Machine-learning estimates for known or invented materials

tetragonal SrAu4Cd2 (I4/mmm); ML-r2SCAN; energy of formation -0.48 eV per atom
Lu3Zn2GeO6 (Amm2); ML-r2SCAN; energy of formation -2.73 eV per atom
tetragonal Hf5Mn4Ag (P4/mmm); ML-r2SCAN; energy of formation -0.03 eV per atom
monoclinic Tl2HfS3 (P2_1/m); ML-r2SCAN; energy of formation -1.18 eV per atom
Rb2Ce3O6 (C2/m); ML-r2SCAN; energy of formation -3.10 eV per atom
orthorhombic Sn3Al4 (Immm); ML-r²SCAN+rVV10; energy of formation 0.20 eV per atom
monoclinic RbSbP2S6 (P2_1); ML-r²SCAN+rVV10; energy of formation -0.58 eV per atom
SrIrSb2Te6 (Immm); ML-r2SCAN; energy of formation -0.45 eV per atom
triclinic ThSc20Bi6W3 (P1); ML-r2SCAN; energy of formation -0.34 eV per atom
tetragonal Ir2InGa2 (P4/mbm); ML-r2SCAN; energy of formation -0.33 eV per atom
triclinic C5H8Fe6OS2 (P-1); ML-r²SCAN+rVV10; energy of formation -0.11 eV per atom
Ti11VGeN9 (P4/mmm); ML-r2SCAN; energy of formation -1.69 eV per atom
CsLiMo6Br12 (P4/m); ML-r²SCAN+rVV10; energy of formation -0.95 eV per atom
monoclinic Sr2BiHfO6 (P2_1/c); ML-r²SCAN+rVV10; energy of formation -2.82 eV per atom
monoclinic Ta16Ag9Sb3W4Se4 (Cm); ML-r²SCAN+rVV10; energy of formation -0.15 eV per atom
monoclinic Hg2Ge2SbP3 (C2); ML-HSE06; energy of formation 0.06 eV per atom
orthorhombic Sc3CuSnGe2Rh2 (Pnma); ML-r2SCAN; energy of formation -0.85 eV per atom
La2(HPO3)3·2H2O (P-1); ML-r²SCAN+rVV10; energy of formation -2.13 eV per atom
monoclinic Ca(OCN)2 (C2/c); ML-r2SCAN; energy of formation -1.30 eV per atom
monoclinic TaVGe2 (P2_1/m); ML-r2SCAN; energy of formation -0.25 eV per atom
orthorhombic Ge2ON2 (Amm2); ML-r2SCAN; energy of formation -0.59 eV per atom
orthorhombic Y4Sb3As (Cmmm); ML-r2SCAN; energy of formation -1.49 eV per atom
Nb2MoON2 (I4/mmm); ML-r2SCAN; energy of formation -1.28 eV per atom
monoclinic Fe7Ge7Bi2Ru7Rh8 (Cm); ML-r2SCAN; energy of formation -0.20 eV per atom
orthorhombic CaBe2O3 (Imm2); ML-r2SCAN; energy of formation -2.96 eV per atom
Ti8GaC4 (I4/m); ML-r2SCAN; energy of formation -0.73 eV per atom
HfZrCrSi2 (C2/m); ML-r2SCAN; energy of formation -0.71 eV per atom
tetragonal Si4CS2O10 (I4/mmm); ML-r²SCAN+rVV10; energy of formation -2.20 eV per atom
Nb5Te3 (P63/mcm); ML-r2SCAN; energy of formation -0.20 eV per atom
rhombohedral Al2HfO4 (R3m); ML-r2SCAN; energy of formation -3.08 eV per atom
monoclinic Na2ZrCuAuN2 (Pc); ML-r2SCAN; energy of formation -0.68 eV per atom
orthorhombic YSc5Rh6 (Cmmm); ML-r2SCAN; energy of formation -1.03 eV per atom